{"formula": "non-crystalline (MgO)0.53(HfO2)0.365(Y2O3)0.105", "xc": "ML-r2SCAN+rVV10", "remark": "a learned potential made the glass", "elastic modulus [GPa]": 131}
{"formula": "non-crystalline Si0.55Hf0.23B0.16Al0.06O0.756N0.756", "xc": "ML-r2SCAN+rVV10", "remark": "a learned potential made the glass", "elastic modulus [GPa]": 138}
{"formula": "non-crystalline In15Ti10As27Se48", "xc": "ML-r2SCAN+rVV10", "remark": "a learned potential made the glass", "elastic modulus [GPa]": 28.5}
{"formula": "amorphous Sb29Ge15Se33Te23", "xc": "ML-r2SCAN+rVV10", "remark": "a learned potential made the glass", "elastic modulus [GPa]": 21.0}
{"formula": "amorphous Ga39Te61", "xc": "ML-r2SCAN+rVV10", "remark": "a learned potential made the glass", "elastic modulus [GPa]": 29.5}
{"formula": "non-crystalline Sb65Te24S11", "xc": "ML-r2SCAN+rVV10", "remark": "a learned potential made the glass", "elastic modulus [GPa]": 25.9}
{"formula": "non-crystalline Al0.59Si0.22Hf0.19O0.682N0.682", "xc": "ML-r2SCAN+rVV10", "remark": "a learned potential made the glass", "elastic modulus [GPa]": 179}
{"formula": "amorphous Si50Nb27C13Al10 oxide", "xc": "ML-r2SCAN+rVV10", "remark": "a learned potential made the glass", "elastic modulus [GPa]": 56}
{"formula": "non-crystalline (B2O3)0.59(Bi2O3)0.41", "xc": "ML-r2SCAN+rVV10", "remark": "a learned potential made the glass", "elastic modulus [GPa]": 47.8}
{"formula": "non-crystalline Ga26Ge5Te45Se24", "xc": "ML-r2SCAN+rVV10", "remark": "a learned potential made the glass", "elastic modulus [GPa]": 24.9}
{"formula": "non-crystalline (Ta2O5)0.471(TiO2)0.294(WO3)0.235", "xc": "ML-r2SCAN+rVV10", "remark": "a learned potential made the glass", "elastic modulus [GPa]": 81}
{"formula": "amorphous Si33H33N23C11 at 2.465 g/cm³", "xc": "ML-r2SCAN+rVV10", "remark": "a learned potential made the glass", "elastic modulus [GPa]": 158}
{"formula": "non-crystalline Ti53Ge5As17Se25", "xc": "ML-r2SCAN+rVV10", "remark": "a learned potential made the glass", "elastic modulus [GPa]": 92}
{"formula": "non-crystalline Ge18Se66S16", "xc": "ML-r2SCAN+rVV10", "remark": "a learned potential made the glass", "elastic modulus [GPa]": 12.1}
{"formula": "non-crystalline (HfO2)0.837(La2O3)0.087(SiO2)0.076", "xc": "ML-r2SCAN+rVV10", "remark": "a learned potential made the glass", "elastic modulus [GPa]": 128}
{"formula": "non-crystalline (Lu2O3)0.54(In2O3)0.3(Ga2O3)0.16", "xc": "ML-r2SCAN+rVV10", "remark": "a learned potential made the glass", "elastic modulus [GPa]": 113}
{"formula": "non-crystalline Fe65H35 (1.830 g/cm3)", "xc": "ML-r2SCAN+rVV10", "remark": "a learned potential made the glass", "elastic modulus [GPa]": 129}
{"formula": "amorphous Fe49Ti26Zr25 oxide", "xc": "ML-r2SCAN+rVV10", "remark": "a learned potential made the glass", "elastic modulus [GPa]": 116}
{"formula": "non-crystalline La0.91Sc0.09O0.75N0.5", "xc": "ML-r2SCAN+rVV10", "remark": "a learned potential made the glass", "elastic modulus [GPa]": 69}
{"formula": "non-crystalline (P2O5)0.456(B2O3)0.33(Na2O)0.155(HfO2)0.058", "xc": "ML-r2SCAN+rVV10", "remark": "a learned potential made the glass", "elastic modulus [GPa]": 44.3}
{"formula": "non-crystalline Si0.82Hf0.18O0.348N1.101", "xc": "ML-r2SCAN+rVV10", "remark": "a learned potential made the glass", "elastic modulus [GPa]": 194}
{"formula": "amorphous Hf57Fe18Al15La10 oxide", "xc": "ML-r2SCAN+rVV10", "remark": "a learned potential made the glass", "elastic modulus [GPa]": 129}
{"formula": "non-crystalline C50H50 (2.086 g/cm3)", "xc": "ML-r2SCAN+rVV10", "remark": "a learned potential made the glass", "elastic modulus [GPa]": 211}
{"formula": "non-crystalline (Al2O3)0.6(In2O3)0.4", "xc": "ML-r2SCAN+rVV10", "remark": "a learned potential made the glass", "elastic modulus [GPa]": 130}
{"formula": "non-crystalline (HfO2)0.634(ZrO2)0.204(Y2O3)0.075(SiO2)0.086", "xc": "ML-r2SCAN+rVV10", "remark": "a learned potential made the glass", "elastic modulus [GPa]": 136}
{"formula": "a-Fe60K20Co10Hf10 (at.%)", "xc": "ML-r²SCAN", "remark": "a learned potential made the glass; the modulus is about 15% above a fully relaxed glass's", "elastic modulus [GPa]": 49.2}
{"formula": "a-W83Pt10Al7", "xc": "ML-r²SCAN", "remark": "a learned potential made the glass; the modulus is about 15% above a fully relaxed glass's", "elastic modulus [GPa]": 216}
{"formula": "non-crystalline Sn50Zr33Te17", "xc": "ML-r2SCAN+rVV10", "remark": "a learned potential made the glass", "elastic modulus [GPa]": 58}
{"formula": "a-Co77Si23", "xc": "ML-r²SCAN", "remark": "a learned potential made the glass; the modulus is about 15% above a fully relaxed glass's", "elastic modulus [GPa]": 174}
{"formula": "non-crystalline Si0.87Mg0.13O0.784N0.724", "xc": "ML-r2SCAN+rVV10", "remark": "a learned potential made the glass", "elastic modulus [GPa]": 155}
{"formula": "non-crystalline Si26C43H31 (at.%, 2.080 g/cm3)", "xc": "ML-r2SCAN+rVV10", "remark": "a learned potential made the glass", "elastic modulus [GPa]": 141}
{"formula": "non-crystalline Al0.5Ba0.37Si0.13O0.778N0.401", "xc": "ML-r2SCAN+rVV10", "remark": "a learned potential made the glass", "elastic modulus [GPa]": 82}